Surrogate-model predictions for possibly hypothetical materials (not first-principles results).

At the ML-DFT (r2SCAN) level, Pd5HAs (P4/mmm) shows a VLT (10 nm film) of 24.6 %.
According to ML-DFT (r2SCAN), YSc5Al2 (Immm, #71) has a VLT (10 nm film) of 29.4 %.
According to ML-DFT (r2SCAN), Zn3Au2Ge4 (C2/m, #12) has a VLT (10 nm film) of 16.0 %.
At the ML-r²SCAN+rVV10 level, La3Zr2Si13Ni5 (Cm, #8) shows a VLT (10 nm film) of 19.5 %.
According to ML-DFT (r2SCAN), CaY2ScAl3 (P-3m1, #164) has a VLT (10 nm film) of 23.2 %.
At the ML-r²SCAN+rVV10 level, Ca6AuGe2 (P2_1/m, #11) shows a VLT (10 nm film) of 31.1 %.
According to ML-DFT (r2SCAN), ZrAuAl2 (P4/mmm, #123) has a VLT (10 nm film) of 26.8 %.
According to ML-DFT (r2SCAN), Mg2Pd4AuTe (R-3m, #166) has a VLT (10 nm film) of 32.6 %.
According to ML-DFT (r2SCAN), Zr7TiGa6Au4 (P1) has a VLT (10 nm film) of 23.0 %.
According to ML-DFT (r2SCAN), Ca2PdAu6 (P-3m1, #164) has a VLT (10 nm film) of 32.8 %.
At the ML-DFT (r2SCAN) level, Cu5Zn7Ga (Imm2, #44) shows a VLT (10 nm film) of 13.6 %.
At the ML-r²SCAN+rVV10 level, Sm6Al2Sb5N5 (R3m) shows a VLT (10 nm film) of 43.3 %.
According to ML-DFT (r2SCAN), InCuLaZn (Pmmm, #47) has a VLT (10 nm film) of 25.0 %.
At the ML-DFT (r2SCAN) level, BaCaZn2 (P4/mmm, #123) shows a VLT (10 nm film) of 36.5 %.
At the ML-DFT (r2SCAN) level, La16Mg32Sn2Ir9Pt3 (Cmmm) shows a VLT (10 nm film) of 27.8 %.
According to ML-r²SCAN+U, GdBe3Fe4O12 (Im-3, #204) has a VLT (10 nm film) of 72.8 %.
At the ML-DFT (r2SCAN) level, CoCa (P4/nmm) shows a VLT (10 nm film) of 37.8 %.
According to ML-DFT (r2SCAN), Ca2IrPt3Al4 (P-4m2) has a VLT (10 nm film) of 27.3 %.
At the ML-DFT (r2SCAN) level, Sn4Pd9Pt9W (Immm) shows a VLT (10 nm film) of 17.9 %.
According to ML-DFT (r2SCAN), Ti5MoIr6 (Pmma, #51) has a VLT (10 nm film) of 12.5 %.
According to ML-DFT (r2SCAN), Sc9Ta4FeNi3Au3 (Pmmm, #47) has a VLT (10 nm film) of 25.8 %.
According to ML-DFT (r2SCAN), Mg4BeAl2ReAg2 (Pmmm, #47) has a VLT (10 nm film) of 20.5 %.
According to ML-DFT (r2SCAN), CaRuIrZn (Pmmm, #47) has a VLT (10 nm film) of 24.7 %.
According to ML-DFT (r2SCAN), Y4CuSn8 (Pmm2) has a VLT (10 nm film) of 23.1 %.